Estimates, from a fitted model

ML-estimated work function [electron volts]
Eu4Ge23 4.14
La₀.₅Ca₀.₅B₆ 2.79
ZrC₀.₈₅₅₄N₀.₀₅₄₆ 3.60
SmCoAs2 4.20
Ca2ErCu8Al16 4.06
GdC3 3.82
C₆Cs₂H₅N₁₇ 4.61
PbBi0.5Sb1.5Te4 (R-3m) 5.09